crystal; symmetry; theory; distance to the next valence band [eV]
C32H36Cl2N4In4V; P-1; ML-r²SCAN+rVV10; 0.277